Surrogate-model predictions

* diamond-cubic germanium (No. 227), nearest-neighbor Fe(Ge)–S(Ge) pair: ML-predicted DFT-HSE06 association energy (Fe(Ge)⁰ + S(Ge)⁰ → (Fe(Ge)–S(Ge))⁰, > 0 is attractive) 0.77 eV
* monoclinic hafnium oxide, nearest-neighbor I(O)–Cr(i) pair: ML-estimated DFT-HSE06 association energy (I(O)⁺¹ + Cr(i)⁰ → (I(O)–Cr(i))⁺¹, > 0 is attractive) 0.56 eV
* α-quartz silica, nearest-neighbor Al(Si)–H(i) pair: estimated DFT-HSE06 (remark: shallow levels aren't counted) transition level ε(0/+1) measured from the VBM 0.15 eV
* rutile tin dioxide (No. 136), nearest-neighbor Mg(Sn)–Te(O) pair: surrogate DFT-HSE06 association energy (Mg(Sn)⁰ + Te(O)⁺² → (Mg(Sn)–Te(O))⁺², > 0 is attractive) 4.06 eV
* anatase titanium dioxide (No. 141), P(i) migration, charge state +3: ML-DFT-HSE06 migration barrier 1.77 eV
* α-quartz germanium dioxide, nearest-neighbor As(O)–P(O) pair: surrogate DFT-HSE06 association energy (As(O)⁺¹ + P(O)⁺¹ → (As(O)–P(O))⁺², > 0 is attractive) 2.01 eV
* wurtzite AlN (P63mc), Mn on Al's site next to O on N's site: ML-DFT-HSE06 (remark: shallow levels aren't counted) transition level ε(+1/+2) measured from the VBM 0.51 eV
* 4H-silicon carbide, nearest-neighbor Mg(Si)–N(i) pair: ML-estimated DFT-HSE06 association energy (Mg(Si)⁻² + N(i)⁰ → (Mg(Si)–N(i))⁻², > 0 is attractive) 0.53 eV
* zinc-blende gallium phosphide (No. 216), Bi(i) migration, charge state +3: ML-DFT-HSE06 migration barrier 1.6 eV
* beta-Ga2O3 (C2/m), Sc on Ga's site next to Sr on Ga's site: surrogate DFT-HSE06 association energy (Fermi energy at mid-gap, > 0 is attractive) 0.05 eV
* alpha-alumina (No. 167), nearest-neighbor Te(O)–Zn(Al) pair: ML-predicted DFT-HSE06 (remark: shallow levels aren't counted) transition level ε(0/+1) measured from the VBM 2.21 eV
* wurtzite zinc oxide (No. 186), Al(i) migration, charge state +1: estimated DFT-r2SCAN migration barrier 1.14 eV
* IGZO (InGaZnO4) (No. 10), nearest-neighbor Al(Zn)–Re(Ga) pair, ordered mixed crystal: surrogate DFT-HSE06 association energy (neutral defects, > 0 is attractive) 0.06 eV
* h-boron nitride, nearest-neighbor Nb(B)–Co(i) pair: surrogate DFT-HSE06 (remark: shallow levels aren't counted) transition level ε(+2/+3) measured from the VBM 0.92 eV
* bixbyite scandium oxide (No. 206), W(i) migration, charge state +6: ML-DFT-HSE06 migration barrier 2.8 eV
* c-boron arsenide, nearest-neighbor As(B)–W(B) pair: estimated DFT-HSE06 (remark: shallow levels aren't counted) transition level ε(+1/+2) measured from the VBM 0.79 eV
* β-silicon nitride, nearest-neighbor Hf(Si)–Sb(Si) pair: ML-estimated DFT-HSE06 (remark: shallow levels aren't counted) transition level ε(-2/-1) measured from the VBM 4.88 eV
* bixbyite yttrium oxide, nearest-neighbor Be(i)–O(i) pair: ML-predicted DFT-HSE06 association energy (Be(i)⁺² + O(i)⁰ → (Be(i)–O(i))⁺², > 0 is attractive) 0.15 eV
* tetragonal tin monoxide (No. 129), Ta(i) migration, charge state +4: ML-predicted DFT-HSE06 migration barrier 1.33 eV
* 2H-WS2 (P63/mmc), Li on W's site next to interstitial O: ML-estimated DFT-HSE06 (remark: shallow levels aren't counted) transition level ε(-2/-1) measured from the VBM 1.03 eV
* hexagonal lanthanum oxide, nearest-neighbor Ge(La)–Re(La) pair: surrogate DFT-HSE06 association energy (Ge(La)⁻¹ + Re(La)⁰ → (Ge(La)–Re(La))⁻¹, > 0 is attractive) 0.66 eV
* diamond cubic silicon, nearest-neighbor V(Si)–Na(i) pair: ML-predicted DFT-HSE06 association energy (V(Si)⁻² + Na(i)⁺¹ + e⁻ → (V(Si)–Na(i))⁻², > 0 is attractive) 1.46 eV
* 2H-molybdenum disulfide (No. 194), nearest-neighbor Al(Mo)–N(i) pair: ML-DFT-HSE06 association energy (Al(Mo)⁻² + N(i)⁰ → (Al(Mo)–N(i))⁻², > 0 is attractive) 1.46 eV
* monoclinic zirconia (No. 14), Sb(i) migration, charge state +3: estimated DFT-HSE06 migration barrier 2.37 eV
* rock-salt magnesium oxide (No. 225), V(Mg)-mediated Re(Mg) diffusion, charge state 0: ML-DFT-r2SCAN migration barrier 3.14 eV
* zinc-blende SiGe, nearest-neighbor In(Si)–O(i) pair, ordered mixed crystal: ML-predicted DFT-HSE06 association energy (Fermi energy at mid-gap, > 0 is attractive) -0.06 eV
* HZO (HfZrO4) (No. 7), nearest-neighbor As(Hf)–Sr(Zr) pair, ordered mixed crystal: ML-estimated DFT-HSE06 (remark: shallow levels aren't counted) transition level ε(-1/+1) measured from the VBM 1.23 eV
* hexagonal gallium nitride, nearest-neighbor Br(N)–Br(N) pair: ML-DFT-HSE06 association energy (Br(N)⁰ + Br(N)⁺² → (Br(N)–Br(N))⁺², > 0 is attractive) 0.18 eV
* bixbyite indium oxide, nearest-neighbor Cl(O)–Ti(In) pair: ML-predicted DFT-HSE06 association energy (Fermi energy at the conduction band edge, > 0 is attractive) -0.38 eV
* α-calcium fluoride, nearest-neighbor Na(Ca)–Si(Ca) pair: ML-estimated DFT-HSE06 (remark: shallow levels aren't counted) transition level ε(+1/+2) measured from the VBM 0.75 eV
* rhombohedral yttrium oxyfluoride (No. 166), V(Y)-mediated W(Y) diffusion, charge state -2: surrogate DFT-r2SCAN migration barrier 3.32 eV
* Ti (P63/mmc), F migration by the vacancy mechanism, hcp, on Ti's site, paired with a vacancy of Ti: ML-DFT-r2SCAN migration barrier 1.05 eV